Machine-learning estimates, not calculations

α-CaF2, C on F's site next to Cu on Ca's site by estimated HSE06 => energy released by the reaction C_F(+5) + Cu_Ca(0) → C_F–Cu_Ca(+5) 1.76 eV
α-Al2O3, Ba_Al-Ti_Al complex by surrogate HSE06 => binding energy when E_F lies at mid-gap 0.97 eV
bixbyite In2O3, I_O-P_In pair by ML-predicted HSE06 => charge-conserving binding energy for I_O(+3) + P_In(+2) → I_O–P_In(+5) -0.56 eV
wurtzite GaN, C on N's site next to interstitial Cl by ML-predicted HSE06 => complex binding energy for total charge +4 0.95 eV
zinc-blende InP (F-43m), Be_In-Y_In pair by ML-predicted HSE06 => Fermi-level-dependent binding energy at mid-gap 0.1 eV
baddeleyite-type HfO2, single N interstitial immediately neighbouring N at an interstitial site by surrogate HSE06 => binding energy (attraction positive) for N_i(+2) + N_i(+2) → N_i–N_i(+4) -0.1 eV
diamond cubic Si (Fd-3m), Se_Si-Cr_i pair by surrogate HSE06 => binding energy (positive if they attract) (Se_Si(0) + Cr_i(+1) → Se_Si–Cr_i(+1)) 0.87 eV
BN (F-43m), single Zr atom replacing B directly beside the F_N substitutional defect by surrogate HSE06 => reaction energy gain for F_N(+2) + Zr_B(+1) → F_N–Zr_B(+3) -0.58 eV
wurtzite AlN (P63mc), nearest-neighbor pair of an extra, interstitial N atom and In in place of one Al atom by surrogate HSE06 => binding energy (attraction positive) for In_Al(0) + N_i(0) → In_Al–N_i(0) -0.12 eV
HfZrO4 (Pc), Zn_Zr-V_O pair, an ordered alloy by estimated HSE06 => charge-neutral pair binding energy 7.07 eV
orthorhombic Si2N2O, Mo on Si's site next to interstitial F by surrogate HSE06 => energy released by the reaction Mo_Si(-1) + F_i(-3) → Mo_Si–F_i(-4) -0.07 eV
4H-SiC (P63mc), Lu_C-Cr_i pair by ML-HSE06 => energy lowering upon pairing, Lu_C(+1) + Cr_i(+2) → Lu_C–Cr_i(+3) 0.67 eV
diamond-cubic Ge, Te_Ge substitution paired with a missing germanium atom by estimated HSE06 => defect-pair binding energy for Te_Ge(+2) + v_Ge(-2) → Te_Ge–v_Ge(0) 2.06 eV
zinc-blende GaP, nearest-neighbor pair of interstitial beryllium and a Ti_Ga substitution by ML-HSE06 => binding energy (positive if they attract) (Ti_Ga(+1) + Be_i(+2) → Ti_Ga–Be_i(+3)) -0.58 eV
monoclinic ZrO2, single Re atom replacing Zr and Sn substituting for Zr side by side by estimated HSE06 => binding energy of the neutral pair 0.05 eV
alpha-SnO (P4/nmm), Ti on Sn's site next to interstitial K by ML-predicted HSE06 => binding energy for all-neutral constituents 0.07 eV